Machine-learning estimates, not calculations

film of InPS<sub>4</sub>(100) on Mg<sub>2</sub>PN<sub>3</sub>(100)
functional: estimated r²SCAN+rVV10
W<sub>sep</sub>: 0.5 J/m²